# Estimates from a network trained on simulations for possibly hypothetical materials

Crystal, Functional, ΦBn [eV]
barium(110)/rhombohedral perovskite-type lanthanum aluminate (10−14) interface, ML-r²SCAN+rVV10 with HSE06 band edges, 0.64
Y(0001) on LaPO4(001) (monazite structure), ML-r²SCAN+rVV10 with HSE06 band edges, 1.98
indium(101)/BaO-terminated cubic perovskite-type barium stannate (001) interface, ML-r²SCAN+rVV10 with HSE06 band edges, -0.46
Cr(110) on LiF(110) (rock salt structure), ML-r²SCAN+rVV10 with HSE06 band edges, 5.23
CuPd(110)/fluorite-type cadmium fluoride (110) interface, ML-r²SCAN+rVV10 with HSE06 band edges, 1.09
Sc(0001) on SiC(10−10) (4H structure), ML-r²SCAN+rVV10 with HSE06 band edges, 1.50
CuZn(110)/valentinite-type antimony trioxide (100) interface, ML-r²SCAN+rVV10 with HSE06 band edges, 1.25
V(110) on SrMoO4(001) (scheelite structure), ML-r²SCAN+rVV10 with HSE06 band edges, 0.68
Rh(001) on PbWO4(001) (scheelite structure), ML-r²SCAN+rVV10 with HSE06 band edges, 1.91
iron(110)/β-YF3-type yttrium fluoride (111) interface, ML-r²SCAN+rVV10 with HSE06 band edges, 3.83
potassium(110)/Ti-terminated tetragonal perovskite-type lead titanate (100) interface, ML-r²SCAN+rVV10 with HSE06 band edges, 0.15
Pt(111) on LaInO3(100) (orthorhombic perovskite structure), ML-r²SCAN+rVV10 with HSE06 band edges, 2.15
lead(111)/titanium dioxide (101) (anatase type) interface, ML-r²SCAN+rVV10 with HSE06 band edges, 0.17
iron(110)/orthorhombic perovskite-type sodium tantalate (120) interface, ML-r²SCAN+rVV10 with HSE06 band edges, 0.13
platinum(111)/lithium niobate-type lithium tantalate (11−20) interface, ML-r²SCAN+rVV10 with HSE06 band edges, 2.08
osmium(0001)/fluorite-type thorium dioxide (110) interface, ML-r²SCAN+rVV10 with HSE06 band edges, 3.29